Estimated by a model fitted to DFT

formula, symmetry, system, functional, result
α-quartz SiO2, P3221, Al on Si's site next to Li on Si's site, estimated HSE06, Eb for (Al_Si-Li_Si)^4- formed from Al_Si^- + Li_Si^3- (energy released on pairing) -2.41 eV
wurtzite GaN, -, complex of iodine substituting for nitrogen and the fluorine interstitial, ML-HSE06, Eb for neutral pair from neutral constituents (energy released on pairing) 3.4 eV
α-Al2O3, R-3c, Be on Al's site next to interstitial Na, ML-predicted HSE06, Eb for neutral pair from neutral constituents (energy released on pairing) 7.84 eV
sphalerite (ZnS), -, complex of phosphorus substituting for sulfur and the vanadium interstitial, ML-estimated HSE06, Eb for Fermi level in the middle of the gap (energy released on pairing) 1.16 eV
wurtzite ZnO, P63mc, vacancy of Zn next to interstitial Li, surrogate HSE06, Eb for neutral pair from neutral constituents (energy released on pairing) 3.62 eV
hexagonal La2O3, P-3m1, Hf on La's site next to Na on La's site, ML-estimated HSE06, Eb for (Hf_La-Na_La)^+ formed from Hf_La^+ + Na_La^0 (energy released on pairing) 0.56 eV
B3 AlAs, -, complex of silver substituting for aluminum and the hydrogen interstitial, ML-predicted HSE06, Eb for neutral pair from neutral constituents (energy released on pairing) 2.03 eV
cubic Y2O3, Ia-3, F on O's site next to interstitial C, ML-estimated HSE06, Eb for (F_O-C_i)^2+ formed from F_O^+ + C_i^+ (energy released on pairing) -0.15 eV